| Formula | Symmetry | Functional | Predicted energy band gap [eV] |
|---|---|---|---|
| Nb2VN3 | Pmm2 | ML-DFT (r2SCAN) | 0.00 |
| monoclinic Ga6 Ir1 Na1 Se13 | P2/m, monoclinic | ML-r2SCAN+rVV10 | 0.88 |
| monoclinic Cu1 Si1 Zr2 | P21/m, monoclinic | ML-DFT (r2SCAN) | 0.00 |
| monoclinic Al2 Au3 Pd2 | C2/m, monoclinic | ML-DFT (r2SCAN) | 0.00 |